Calculated results with some random noise added

{"formula": "monoclinic ZrO2", "sg": "P21/c", "case": "Al_Zr-C_O pair", "xc": "approximate HSE06", "binding energy with pair and constituents neutral [eV]": 3.75}
{"formula": "α-Al2O3", "case": "Ca substituting for Al directly beside the La-on-Al substitution", "xc": "approximate HSE06", "binding energy (positive if they attract) (Fermi level at mid-gap) [eV]": 0.02}
{"formula": "polar orthorhombic HfO2", "case": "complex of F substituting for O and a missing O atom", "xc": "approximate HSE06", "energy released by the reaction F_O(+1) + v_O(0) → F_O–v_O(+1) [eV]": 0.19}
{"formula": "β-Ga2O3", "case": "Cl_O-Ge_Ga complex", "xc": "approximate HSE06", "complex binding energy for total charge +2 [eV]": -0.87}